Predictions of a model fitted to DFT for materials that may not exist (not first-principles results).

We ran ML-r2SCAN, quasi-harmonic to first order on B1 N1 Ni1 Sc1 (P4/nmm) and found that its r2SCAN-calculated average linear thermal expansivity at T = 300 K is 8.3 ×10⁻⁶ K⁻¹.

When a dilute Sn solute in hexagonal close-packed tungsten is calculated with ML-r2SCAN meta-GGA, the enthalpy of solution from the pure element is 1.88 eV.

We ran ML-r2SCAN meta-GGA on glassy Ta₀.₅₆Y₀.₂₃Si₀.₁₄Ti₀.₀₇Ox (remark: a learned potential made the glass) and found that its predicted gap with tail states is 3.59 eV.

When monolayer ZrS₂/As(01-12) is calculated with ML-r2SCAN+rVV10, the rigid work of separation is 0.36 J/m2.

We ran ML-HSE06 hybrid DFT on Cs1 Rb11 S4 Te6 (R3) and found that its predicted VBM–CBM gap is 1.95 eV.

When glassy germanium silicon oxide (Si/(Ge+Si) = 0.24) is calculated with ML-r2SCAN+rVV10 (remark: a learned potential made the glass), the formation energy relative to the pure elements is -2.02 eV/atom.

We ran ML-r2SCAN+rVV10 on Mg(10-11) on top of SrSi₆N₈(100) (remark: this method failed a lab check) and found that its interface separation energy is 2.00 J/m2.

We ran ML-r2SCAN with HSE06's shift on glassy Si₀.₅₉Al₀.₁₉B₀.₁₂Ti₀.₁Ox (remark: a learned potential made the glass; this method failed a lab check) and found that its predicted Tauc optical gap is 4.69 eV.

We ran ML-r2SCAN meta-GGA on the (110) Pd3 Ru2 Sb5 surface (Pmn2₁) and found that its electron work function is 4.75 eV.

We ran ML-r2SCAN+rVV10 on glassy Al₀.₆₁Y₀.₁₉Hf₀.₁₆Ti₀.₀₄Ox (remark: a learned potential made the glass) and found that its formation energy relative to the pure elements is -3.46 eV/atom.

We ran ML-HSE06 with spin–orbit coupling on In₀.₅Al₀.₃₁₂₅Ga₀.₁₈₇₅As/InAs₁₋ₓPₓ (x = 0.0625) (substrate: InP(001)) (remark: this method failed a lab check) and found that its valence band offset (In₀.₅Al₀.₃₁₂₅Ga₀.₁₈₇₅As relative to InAs₀.₉₃₇₅P₀.₀₆₂₅) is -0.28 eV.

We ran ML-r2SCAN+rVV10 on the (0001) surface of LuCuS2 (P3m1) (from the bulk band edges) and found that its ionization potential is 5.03 eV.